Output of a DFT surrogate for known or invented materials

Compound, Theory, Result
ThP(100)/PtSi(011) junction, ML-r²SCAN+rVV10, contact potential difference Φ(ThP) − Φ(PtSi) -2.1 eV
Ti₃AlN(100)/rhombohedral SnSe(0001) junction, ML-r²SCAN+rVV10, contact potential difference Φ(Ti₃AlN) − Φ(SnSe) -0.2 eV
CoS₂(100)/CoSi₂(111) junction, ML-r²SCAN+rVV10, contact potential difference Φ(CoS₂) − Φ(CoSi₂) -0.5 eV
IrO₂(110)/LaGa₂(10-11) junction, ML-r²SCAN+rVV10, contact potential difference Φ(IrO₂) − Φ(LaGa₂) 2.5 eV
"LaMg₂(100)/Cu(111) junction, coincidence cell 2", ML-r²SCAN+rVV10, contact potential difference Φ(LaMg₂) − Φ(Cu) -1.8 eV
Pd(111)/Pd(100) junction, ML-r²SCAN+rVV10, contact potential difference Φ(film) − Φ(substrate) 0.2 eV
NbB(001)/MoSi₂(001) junction, ML-r²SCAN+rVV10, contact potential difference Φ(NbB) − Φ(MoSi₂) -1.1 eV
TaAs(001)/Co₂Si(100) junction, ML-r²SCAN+rVV10, contact potential difference Φ(TaAs) − Φ(Co₂Si) 0.2 eV
"Mg(0001)/Cu(100) junction, coincidence cell 4", ML-r²SCAN+rVV10, contact potential difference Φ(Mg) − Φ(Cu) -0.7 eV
I41md NbP(001) on Fm-3m Fe3Si(100), ML-r²SCAN+rVV10, contact potential difference Φ(NbP) − Φ(Fe₃Si) 0.0 eV
ScPt₃(100)/NiGe(001) junction, ML-r²SCAN+rVV10, contact potential difference Φ(ScPt₃) − Φ(NiGe) 0.6 eV
Ti₂O(01-11)/cubic TaN(100) junction, ML-r²SCAN+rVV10, contact potential difference Φ(Ti₂O) − Φ(TaN) 0.6 eV
PdCoO₂(01-12)/V₈N(110) junction, ML-r²SCAN+rVV10, contact potential difference Φ(PdCoO₂) − Φ(V₈N) 1.0 eV
TbMg(110)/W₂C(101) junction, ML-r²SCAN+rVV10, contact potential difference Φ(TbMg) − Φ(W₂C) -0.7 eV
LaRh(010)/Cr₂AlC(0001) junction, ML-r²SCAN+rVV10, contact potential difference Φ(LaRh) − Φ(Cr₂AlC) -1.9 eV
TaC(100)/Mo₅Si₃(110) junction, ML-r²SCAN+rVV10, contact potential difference Φ(TaC) − Φ(Mo₅Si₃) -0.9 eV
"I41/amd YSi2(001) on P4/mmm TiAlN2(110) [rock salt (100)], fit 3", ML-r²SCAN+rVV10, contact potential difference Φ(YSi₂) − Φ(TiAlN₂) 2.1 eV
PdCoO₂(01-15)/Nb₃Se₄(11-20) junction, ML-r²SCAN+rVV10, contact potential difference Φ(PdCoO₂) − Φ(Nb₃Se₄) 0.2 eV
LiTl(100)/LiGa(111) junction, ML-r²SCAN+rVV10, contact potential difference Φ(LiTl) − Φ(LiGa) 0.3 eV
Ta₂C(01-11)/Ti₅Si₃(10-10) junction, ML-r²SCAN+rVV10, contact potential difference Φ(Ta₂C) − Φ(Ti₅Si₃) 0.8 eV
"ThGe(100)/W₅Si₃(110) junction, coincidence cell 2", ML-r²SCAN+rVV10, contact potential difference Φ(ThGe) − Φ(W₅Si₃) -0.8 eV
LaNi₂(100)/hexagonal La(0001) junction, ML-r²SCAN+rVV10, contact potential difference Φ(LaNi₂) − Φ(La) -0.1 eV
Fe(100)/Cu₁₅Si₄(100) junction, ML-r²SCAN+rVV10, contact potential difference Φ(Fe) − Φ(Cu₁₅Si₄) -0.8 eV
NiAs(10-10)/Rh(111) junction, ML-r²SCAN+rVV10, contact potential difference Φ(NiAs) − Φ(Rh) -0.1 eV